# A fitted model's guesses for known or invented materials

We ran ML-r²SCAN+rVV10 on the (031) surface of Rb2PdTe2 (Immm) and found that its surface formation energy is 0.39 J/m2. We ran ML-r²SCAN+rVV10 on Re(0001) on KTaO3(110) (cubic perovskite structure) (remark: this method failed a lab check) and found that its separation work is 1.28 J/m2. We ran ML-r²SCAN+rVV10 on non-crystalline (Ta2O5)0.379(WO3)0.621 (remark: a learned potential made the glass) and found that its dens. is 6.33 g cm⁻³. When GaSb/In0.1875Al0.8125As0.375Sb0.625 on In0.5Al0.5As(001) is calculated with ML-HSE06 + SOC (remark: this method failed a lab check), the hole barrier from GaSb into In0.1875Al0.8125As0.375Sb0.625 is 0.64 eV. When β-In0.5Ga1.5O3/β-Al0.75In0.25GaO3 on β-AlIn0.5Ga0.5O3(001) is calculated with an ML model of a dielectric-dependent hybrid + SOC (remark: this method failed a lab check), the hole barrier from β-In0.5Ga1.5O3 into β-Al0.75In0.25GaO3 is 0.10 eV. We ran ML-DFT-r2SCAN on Ir2In2B (Immm) and found that its G-modulus is 64 GPa. We ran ML-r²SCAN+rVV10 on a cubic AlAs(110)/sodalite-type Ca4Al6O13(100) junction (remark: this method failed a lab check) and found that its ideal work of separation (W_sep) is 0.85 J/m2. We ran ML-DFT-r2SCAN on a crystalline Cd gate on amorphous Al2O3, with 4.5 interfacial O atoms per nm² (remark: a learned potential made the glass) and found that its work of adhesion Wad for rigid separation is 2.66 J/m2. When a tetragonal KGa3(112)/cubic LaPd3(111) junction is calculated with ML-r²SCAN+rVV10 (remark: this method failed a lab check), the ideal work of separation (W_sep) is 1.87 J/m2. We ran ML-r²SCAN+rVV10 with HSE06 band edges on a film of cubic SrO(100) on GeO2(10-10) (P3221) and found that its hole barrier from SrO into GeO2 is 1.32 eV. We ran ML-r²SCAN+U on Ir2SiO6 (P42/mnm) and found that its formation energy is -1.60 eV per atom. We ran ML-r²SCAN, quasi-harmonic to first order on Zr2CSb (R-3m) and found that its direction-averaged linear expansion coefficient αL(300 K) computed with the r2SCAN functional is 8.5 ppm/°C. We ran ML-DFT-r2SCAN on the a-SiO2/a-HfO2 heterostructure with a ternary oxide interlayer of 75 cation% Pr and 25 cation% Ce (remark: a learned potential made the glass; this method failed a lab check; the HfO2 is largely crystalline) and found that its ΔVT is -0.557 V. When lithium on the magnesium site (Li_{Mg}) in magnesium carbodiimide (R-3m) is calculated with ML-r²SCAN with HSE06 band edges (remark: further charges may be stable), the (0/-1) level relative to the valence band maximum is 0.82 eV. When an isolated Cu solute atom in omega-hafnium metal is calculated with ML-DFT-r2SCAN, the solution energy relative to the elemental solute is 0.66 eV. We ran ML-DFT-HSE06 on cesium hexabromobismuthate(III) (P42/m) and found that its high-frequency dielectric constant ε∞ is 3.25. We ran ML-r²SCAN+U and HSE06 on FeP2TeO8 (P-1) and found that its ε(0) is 8.7. We ran ML-DFT-r2SCAN on SrAcHfIrO6 (Pc) and found that its G-modulus is 72 GPa. When the In0.625Al0.0625Ga0.3125As/CdxMg1−xS (x = 0.75) heterojunction, coherently strained to (001)-oriented InP is calculated with ML-HSE06 + SOC (remark: this method failed a lab check), the hole barrier from In0.625Al0.0625Ga0.3125As into Cd0.75Mg0.25S is 1.55 eV. We ran ML-DFT-r2SCAN on rubidium orthovanadate (I-42m) and found that its high-frequency dielectric constant ε∞ is 2.61. We ran ML-DFT-r2SCAN on the Pt5Ga3/GaN(10-10) metal-semiconductor junction and found that its γ_int is 1.10 J/m2. When the (2-10) surface of BaLaLiSe3 (P-1) (from the bulk band edges) is calculated with ML-DFT-HSE06, the IP is 5.24 eV. When a neutral nitrogen monovacancy (V_{N}) in Y13Hf3ThN17 (Pmna) (N-rich) is calculated with ML-DFT-r2SCAN, the defect formation enthalpy ΔHf is 4.23 eV. When TiLu3N (P4/mmm) is calculated with ML-DFT-PBEsol, the predicted Eg is 0.00 eV. We ran ML-r²SCAN+rVV10 on a cubic ScPt3(111)/cubic TiN(100) junction (remark: this method failed a lab check) and found that its ideal work of separation (W_sep) is 2.28 J/m2. When TlAlTiSiO6 (I41/a) is calculated with ML-r²SCAN+U, the compression modulus is 46.8 GPa. When a neutral iron monovacancy (V_{Fe}) in Be2Fe16Si3B5 (R3m) (Fe-rich) is calculated with ML-DFT-r2SCAN, the defect formation enthalpy ΔHf is 1.20 eV. We ran ML-DFT-r2SCAN on a neutral S vacancy in BaY3ZrS4 (P4/nmm) (S-rich) and found that its defect formation enthalpy ΔHf is 4.77 eV. When a (10-2)-oriented surface of K2Zn2O3 (P21/c) is calculated with ML-DFT-r2SCAN, the surface formation energy is 0.60 J/m2. When BaCa3La6Zn9Au7 (Pmma) is calculated with ML-DFT-r2SCAN, the compression modulus is 55 GPa. When MnZrCl6 (P-31c) is calculated with ML-r²SCAN+U+rVV10, the average electron effective mass is 7.8 m0. When CeNpS4 (P4/mmm) is calculated with ML-DFT-r2SCAN, the high-frequency dielectric constant ε∞ is 11.5.